Machine-learning estimates, not calculations

ML-predicted r2SCAN+rVV10 gives ThN(100)/Nb3Au(100) a work of separation of 3.13 J/m². ML-predicted r2SCAN+rVV10 gives Ca2ZnN2(001)/IrP3(100) a work of separation of 1.59 J/m².